# Properties predicted by machine learning for real and hypothetical materials (not simulated directly)

With ML-r2SCAN meta-GGA, we obtain for Al2Zn2O5 (space group I-42d) a formation energy of -2.52 eV/atom.

Calculations on non-crystalline GeSbTeS (atomic ratio Ge:Sb:Te:S = 16:18:57:9) with ML-r²SCAN with HSE06's shift (remark: a learned potential made the glass; this method failed a lab check) yield a predicted Tauc gap of 0.66 eV.

Calculations on P migration by the vacancy mechanism in ZrP (space group P-6m2) (path: the easiest) with ML-r²SCAN on a learned potential's paths yield a migration barrier of 2.21 eV.

With ML-r2SCAN meta-GGA, we obtain for InHfSbO6 (space group P-31c) a bulk modulus of 172 GPa.

Calculations on Se_{As} in Al5As3Se3 (space group Pmm2) with ML-HSE06 hybrid DFT (remark: further charges may be stable) yield a transition level above valence band (+1/0) of 2.09 eV.

With ML-r2SCAN meta-GGA, we obtain for Ba4AgPd6Rh (space group Fmmm) a predicted band gap of 0.00 eV.

With ML-r²SCAN with HSE06 band edges, we obtain for ZrW2 on Si(001), with segregated Sb (remark: this method failed a lab check) an electron barrier of 0.27 eV.

Calculations on the InP/InAs1−xPx (x = 0.8125) interface on a (001) In0.3125Ga0.6875As0.9375P0.0625 substrate with ML-HSE06+SOC (remark: this method failed a lab check) yield an electron barrier from the first layer into the second of -0.09 eV.

Calculations on Na8Cd (space group I4/mmm) with ML-r²SCAN+rVV10 yield a formation energy of 0.00 eV/atom.

With ML-r²SCAN with HSE06 band edges, we obtain for V_{O} in C14H19NO3S (space group P-1) (remark: further charges may be stable) a transition level above valence band (+1/0) of 0.38 eV.

Calculations on FeSn7Pt5 (space group P1) with ML-r2SCAN meta-GGA yield a phonon-limited resistivity at 300 K of 35.6 μΩ cm.

With ML-r2SCAN meta-GGA, we obtain for Ta3Ti6Nb4Sn2W (space group P4/mmm) a shear modulus of 47.3 GPa.